Ga4SnSb2S (I-42m) / ML-r2SCAN+rVV10 and r2SCAN / k²_max (thickness-shear mode): 2.2 %